Machine-learning estimates for materials that may not exist (not first-principles results).

Task: estimate the ML-HSE06 result for Sr3SnO (Pm-3m).
Answer: predicted band gap 0.07 eV

Q: What does ML-r2SCAN give for a pair of Pd_Ti and Ti_Pd antisite defects in cubic Co2TiPd (Fm-3m, #225) (charge: 0)?
A: The energy to exchange two nearby atoms is 0.76 eV.